ML-r²SCAN predicts that the CdZnS$_2$ (110) surface in Pmc2$_1$, No. 26 has an E$_{surf}$ of 0.42 J m-2.